Rough figures, taken from calculations and perturbed at random.

Density functional theory with approximate DFT-r2SCAN puts the 3D migration energy Em (upper bound) for vacancy-mediated Y diffusion on the Zr sublattice in monoclinic zirconia (P2₁/c, #14, q=-5) (remark: The guest and the vacancy have formal charges of one sign, so they may repel, and be kept together only by the definition) at about 3.66 eV.
Evaluating the upper-bound migration barrier for 2D percolation within the (1 0 0) plane for Si migration by the interstitial mechanism in Al2O3 (C2/m, θ-phase, charge +4) (remark: In r2SCAN a form with the displaced host atom further from the guest, or the host further rearranged, lies up to 0.2 eV below the lowest compact form) with approximate DFT-r2SCAN gives 2.3 eV.
Modelling Si migration by the interstitial mechanism in WSe2 (P63/mmc, bulk 2H, charge 0) with approximate DFT-r2SCAN, one finds that the 3D migration energy Em (upper bound) is 1.69 eV.
In this work, the 3D migration energy Em (upper bound) for F hopping between interstitial positions in hcp ruthenium (P6₃/mmc, #194) at the approximate DFT-r2SCAN level is about 0.78 eV.
The value we adopt for the approximate DFT-r2SCAN 3D migration energy Em (upper bound) of Fe hopping between interstitial positions in hexagonal lanthanum oxide (P3̄m1, #164, q=+1, unpaired electrons: 3) is 1.20 eV.
The 3D migration energy Em (upper bound) obtained with approximate DFT-r2SCAN for C hopping between interstitial positions in zircon-type ZrSiO₄ (I4₁/amd, #141, q=+4) is about 2.83 eV.
For Br migration by the interstitial mechanism in SiO2 (P3221, α-quartz, charge +1), the 3D migration energy Em (upper bound) expected from approximate DFT-r2SCAN is 1.61 eV.
Using approximate DFT-r2SCAN, we find that the 3D migration energy Em (upper bound) for Na hopping between interstitial positions in rutile germanium dioxide (P4₂/mnm, #136, q=+1) is 3.26 eV.
For a system consisting of B hopping between interstitial positions in rutile titanium dioxide (P4₂/mnm, #136, q=+3), the approximate DFT-r2SCAN 3D migration energy Em (upper bound) is 1.63 eV.
With exchange and correlation described by approximate DFT-r2SCAN, the upper-bound migration barrier for 2D percolation within the (2 0 1̄) plane for Fe hopping between interstitial positions in θ-alumina (C2/m, #12, q=+1, unpaired electrons: 3) is about 2.55 eV.
Based on approximate DFT-r2SCAN, the 3D migration energy Em (upper bound) for vacancy-mediated Y diffusion on the Al sublattice in θ-alumina (C2/m, #12, q=-3) is estimated at 3.18 eV.
The approximate DFT-r2SCAN functional places the upper-bound migration barrier for 2D percolation within the (1 0 0) plane for Fe migration by the interstitial mechanism in Ga2O3 (C2/m, β-phase, charge +3, unpaired electrons: 5) at 0.64 eV.
For reference, the approximate DFT-r2SCAN 3D migration energy Em (upper bound) for Fe hopping between interstitial positions in ordered zinc-blende InGaAs₂ (P4̄m2, #115, q=+1, unpaired electrons: 3) (remark: The search reached its limit of time before it had tried every likely hop, so a lower path is likelier than usual) is 0.6 eV.
